A fitted model's guesses for materials that may not exist (not calculations).

ML-r2SCAN predicts that Mg4Pd5In4 [R3m] has a colour CIELAB (L*) of 84.6.

ML-r2SCAN predicts that Zr3Nb23MoW4 [P4/mmm] has a colour CIELAB (L*) of 79.9.

ML-r2SCAN predicts that ZrZn<sub>9</sub> [No. 12] has a colour CIELAB (L*) of 80.0.

ML-r2SCAN predicts that Hf<sub>3</sub>ZrCu<sub>2</sub> [No. 99] has a colour CIELAB (L*) of 78.3.

ML-r2SCAN gives MgPd<sub>3</sub>Ag [No. 15] a colour CIELAB (L*) of 80.4.

ML-r2SCAN gives Mg<sub>5</sub>Pd<sub>5</sub>Ru<sub>3</sub>Rh<sub>2</sub> [No. 8] a colour CIELAB (L*) of 84.2.

ML-r2SCAN predicts that Cu<sub>5</sub>Pd<sub>2</sub>Zn [No. 55] has a colour CIELAB (L*) of 83.8.

ML-r2SCAN gives WCrSi4 [C2/m] a colour CIELAB (L*) of 73.5.

ML-r2SCAN gives LaMg<sub>5</sub>Ge<sub>2</sub> [No. 71] a colour CIELAB (L*) of 79.2.

ML-r²SCAN+rVV10 predicts that Ac<sub>4</sub>VS<sub>3</sub> [No. 139] has a colour CIELAB (L*) of 66.5.

ML-r2SCAN gives Ba<sub>2</sub>Ir<sub>2</sub>Zn<sub>3</sub>Ga [No. 8] a colour CIELAB (L*) of 78.5.

ML-r2SCAN gives PtGaGe [No. 129] a colour CIELAB (L*) of 78.4.